Ag2S3Si (Cmc21) | ML-r2SCAN meta-GGA | B_0: 59 GPa
PtIn2(111)/SrZnF4(001) interface | ML-r2SCAN+rVV10 with HSE06 band edges (remark: this method failed a lab check) | n-type barrier height: 1.40 eV